Compound	Space group	Method	Shear modulus G [GPa]
InAlGeS	I212121	ML-r²SCAN	29.6